Surrogate-model predictions for real and hypothetical materials (not first-principles results).

ML-r2SCAN with HSE06 band edges predicts that Ge_N in MgGeN2 [No. 29] (growth conditions giving the lowest defect formation energy) (remark: further charges may be stable) has a defect formation enthalpy with the Fermi energy at midgap of 4.57 eV.